Approximate values from a learned model for known or invented materials.

[ML-DFT-r2SCAN] IrO2/InAlAs2 (001) Schottky junction: interfacial energy = -3.69 J m-2
[ML-DFT-r2SCAN] RhSi/AlGaSb2 (110) Schottky junction: interfacial energy = 0.78 J m-2
[ML-DFT-r2SCAN] ZrPt3/diamond (111) Schottky junction: interfacial energy = 3.90 J m-2
[ML-DFT-r2SCAN] Mo8P5/GaAs (100) Schottky junction: interfacial energy = 1.23 J m-2